Estimates, from a fitted model

# ML-estimated coefficient of thermal conductivity [W/(cm K)]; ML-estimated volume per atom V₀ [Å³]
ZrGaIr | 0.086 17.0
TbY3S6 | 0.0170 23
Mn5Si0.17P0.83B2 | 0.112 10.0
RbCd2I5 | 0.00386 41
SrTb2Te4 | 0.0113 34
Ag1.9H0.1HgO2 | 0.0121 15.9
MgSe3 | 0.0157 24
NaAl0.25Tb0.75Si3O8 | 0.0189 13.1
P6/mmm BrLiO6P4 | 0.0329 16.0
Ag3SeH | 0.0105 16.8
R-3c InH3 | 0.068 14.0
Cu3TaS3.91O0.09 | 0.0330 20
BeAl1.99In0.01O4 | 0.256 8.2
Se4Ba3As4 | 0.0109 30
R-3 Mo6PrZn8 | 0.130 16.0
YbRuP | 0.069 16.6